## La2PtAl3Ge4 (P-4m2)
ML-r2SCAN results
estimated band gap: 0.00 eV

## orthorhombic Ba3 Co10 Hf2 Ir4 Mg4 (Cmmm, no. 65)
ML-r2SCAN results
estimated band gap: 0.00 eV

## monoclinic Al3 B4 Co1 Ru3 W1 (Pm, no. 6)
ML-r2SCAN results
estimated band gap: 0.00 eV

## Mn4AuP4 (Immm)
ML-PBEsol results
estimated band gap: 0.00 eV